Estimates, from a fitted model

# ML-estimated volume modulus [GPa]; ML-estimated volume per atom [Å³ per atom]; ML-estimated thermal conductivity λ [W/m·K]; ML-estimated formation enthalpy [eV/atom]
SnHfO4 is 208, 11.8, 12.9, -2.93
AsSeF5 is 13.0, 16.7, 1.09, -1.81
SbSe is 39.8, 27, 1.03, -0.23
Nb20.4Ru5.7Ge3.51Sn0.39 (P42/mnm) is 220, 16.7, 12.8, -0.33
La1.48Ca1.52Te4 is 37.1, 34, 1.10, -1.74
FeAsO3 is 71, 12.8, 3.83, -1.51
BaMnZn3WO8 is 114, 12.9, 1.66, -2.24
YTi2N is 126, 16.2, 16.6, -1.09
Sr2C3 is 59, 19.2, 4.76, -0.17
Ni0.03Fe2.97N1.1 is 164, 10.2, 8.3, -0.09
Mn5Zn3 is 89, 14.1, 17.7, -0.09
Ga0.09Fe0.91O2H is 133, 8.7, 6.0, -1.49
IrFe4Hf2O12 is 198, 10.9, 4.83, -2.19
C9CrCu4Os2 is 149, 11.2, 7.5, 0.31
AlLi3Sr3F12 is 63, 12.5, 1.96, -3.88
Pr2Si3Se2 is 73, 23, 5.7, -1.21
PtSi2Cl4Br8 is 9.9, 31, 0.88, -0.88
VRhSiFe is 222, 12.3, 6.9, -0.52
BiTeI0.15Cl0.85 is 26.6, 33, 0.66, -0.52
Zn2CO4 is 101, 11.0, 2.51, -1.74
BaNi4Sb12 is 80, 24, 11.7, -0.29
Be2SeS2 is 51, 16.7, 5.6, -0.85
Ge5O is 56, 20, 5.4, -0.35
HgGa2Te4 is 32.2, 31, 1.26, -0.38
Pt0.4Si0.6C1.017B0.015 is 212, 11.6, 22.6, -0.01
FB is 5.1, 14.4, 5.1, -1.80
La8Zn9ReO23 is 138, 13.0, 2.43, -2.74
Cd4Ho2Te3S4 is 45.8, 27, 1.04, -1.14
GaIn3Cl (#221) is 36.7, 26, 19.1, -0.34
NbCo0.08Sb0.92F10 (#2) is 13.0, 15.2, 1.24, -2.71
YHO2 is 103, 11.1, 4.89, -2.92
SiRh2 is 226, 13.1, 13.2, -0.72